Rough figures, taken from calculations and perturbed at random.

Our approximate r2SCAN+rVV10 with HSE06 band edges estimate of the ΔEc (SnS2 relative to GaS) for SnS2 on GaS is -1.94 eV.
For a system consisting of the (V_O–H_i) defect complex in rutile germanium(IV) oxide (remark: the atom fills the vacancy), the approximate r2SCAN transition level (3+/1+) above Ev is about 0.64 eV.
Applied to an interstitial copper atom at the interface of AlAs grown on (001)-oriented GaAs (sheet concentration of 1.56×10¹⁴ atoms/cm²), approximate r2SCAN gives the E(solute at interface) − E(solute in bulk GaAs) as -0.1 eV.
We consider the point defect C_O in alpha-quartz silicon(IV) oxide, for which the approximate HSE06 metastable double donor level (2+/1+) below Ec is 5.80 eV.
The value we adopt for the approximate HSE06 E(solute at interface) − E(solute in bulk In0.25Ga0.75As) of the Sn-on-Ga or Sn-on-In substitutional defect at the interface of In0.25Ga0.75As on (001) GaAs (sheet concentration of 1.56×10¹⁴ atoms/cm²) is about 0.06 eV.
The approximate r2SCAN number for the highest saddle-point energy for solute jumps of V_As-mediated P_As diffusion in GaAs (gallium monoarsenide) (q = +1) is 2.2 eV.
